Learned estimates of DFT results for materials that may not exist (not simulated directly):

We ran ML-r2SCAN on MgZn4 (Cmcm) and found that its mean linear thermal expansion at 300 K is 23 ppm/K.
When PmIn4BiO9 (promethium indium bismuth oxide) (Pbam) is calculated with ML-r²SCAN, quasi-harmonic to first order, the mean linear thermal expansion at 300 K by r2SCAN is 8 10⁻⁶/K.